Formula  Space group  Case  Theory  Remark  Result
LaZr on an a-Al2O3 substrate  -  -  ML-r2SCAN meta-GGA  a learned potential made the glass  unrelaxed work of separation 2.88 J/m2
GaAsSb (Sb fraction 0.375)/In0.0625Al0.3125Ga0.625P interface on ZnSe(001)  -  -  ML-HSE06+SOC  this method failed a lab check  ΔE_c (In0.0625Al0.3125Ga0.625P relative to GaAs0.625Sb0.375) -0.08 eV
SrCuScSe3  P21/m  Bi incorporated on the Se sublattice, growth conditions most conducive to defect formation  ML-r2SCAN with HSE06 band edges  further charges may be stable  defect formation energy E^f for a mid-gap Fermi level 1.79 eV
LiRbSi2O6  C2/c  interstitial Li (Li(i)) diffusion, ion charge: 1, path: the easiest  ML-r2SCAN+U on a learned potential's paths  -  migration barrier 0.55 eV